Formula; Space group; Method; Reflectance at the dip [%]
La5Ir3Cr2; I2_13, no. 199; ML-r²SCAN; 48
Sc3IrGa5; Amm2, no. 38; ML-r2SCAN+rVV10; 48
Ba4AlAu3; Cmcm; ML-r²SCAN; 29
Ca3Ta3O7F5; Pmmn; ML-r²SCAN; 3
NbCoGa5; P4/mmm; ML-r²SCAN; 45
Cu8In; P4_2/mnm, no. 136; ML-r²SCAN; 48
La2Ni4AuGe3; P-4m2, no. 115; ML-r²SCAN; 43
Ti3N2; R-3c, no. 167; ML-r²SCAN; 44